These notes report only estimates from a machine-learned model of what the named methods would give, not calculations or measurements. Some random noise has been added.

Our ML-estimated r2SCAN estimate of the bulk-to-interface transfer energy (dopant energy at the best interface site minus that in the semiconductor) for Sb substituting for Si at the interface that SiGe(001) forms with amorphous La0.9Ga0.1O1.5 (remark: an idealized interface; a learned potential made the glass) is -0.4 eV.
The ML-estimated r2SCAN data give the best-site segregation energy for a single Li interstitial sitting between the amorphous HfO1.22N0.52 film and the SiGe(001) surface (remark: an idealized interface; a learned potential made the glass) as about -1.72 eV.
The ML-estimated r2SCAN prediction for the dopant segregation energy (best interface site relative to the semiconductor interior, negative if the interface is preferred) of Pd (fcc) on Si(001) with a single Ga atom replacing Si at the interface (remark: an idealized interface) is -1.11 eV.
For the Pd_i defect in the interfacial region of Pt/Si(111) (remark: an idealized interface), we find the ML-estimated r2SCAN segregation energy (dopant energy at the best interface site minus that inside the semiconductor) to be -2.4 eV.
Note that the ML-estimated r2SCAN interface segregation energy (referenced to the dopant inside the semiconductor, negative if the best interface site attracts it) for Cl at an interstitial site at the amorphous Hf0.7Ga0.3O1.85/SiGe3(001) interface (remark: an idealized interface; a learned potential made the glass) is -3.1 eV.
We report the ML-estimated r2SCAN segregation energy (minimum dopant energy over interface sites minus its energy within the semiconductor) for Sc at an interstitial site placed at the amorphous Lu2O3-on-Ge(001) interface (remark: an idealized interface; a learned potential made the glass) as -3.8 eV.
Here the energy of segregation (dopant at the optimal interface site minus dopant in the semiconductor) for interstitial B at the boundary between Si(001) and a film of Y5Sn3 (remark: an idealized interface) is given by ML-estimated r2SCAN as about -2.96 eV.
Turning to an interface between amorphous Nb2O5 and Si(001) containing an interstitial F atom (remark: an idealized interface; a learned potential made the glass), the ML-estimated r2SCAN segregation energy (minimum dopant energy over interface sites minus its energy within the semiconductor) amounts to -2.2 eV.
This section concerns one Fe atom in an interstitial position at the plane of contact between ZrMo2 (relaxed from COD 1522745) and Si(001) (remark: an idealized interface), whose segregation energy (negative when the best interface site is more stable than a site inside the semiconductor) in ML-estimated r2SCAN is about -2.1 eV.
Evaluating the segregation energy (final minus initial energy as the dopant leaves the semiconductor interior for the best interface site) for an extra H atom between lattice sites at the Ge(001) face beneath a layer of ScAs (remark: an idealized interface) with ML-estimated r2SCAN gives about -1.0 eV.
The ML-estimated r2SCAN data give the solute segregation energy (energy with the dopant at its preferred interface site less that with it in the semiconductor) for Nb at an interstitial site at the interface that SiGe(110) forms with TaSi2 (remark: an idealized interface) as -3.3 eV.
The value we adopt for the ML-estimated r2SCAN segregation energy (negative when the best interface site is more stable than a site inside the semiconductor) of substitutional In on the Ge site at an interface site in the Zn/Ge(001) stack (remark: an idealized interface) is -1.3 eV.
System: a single Mn interstitial in the interfacial region of Rh/Ge(001) (remark: an idealized interface); functional: ML-estimated r2SCAN; energy of segregation (dopant at the optimal interface site minus dopant in the semiconductor): -3.0 eV.
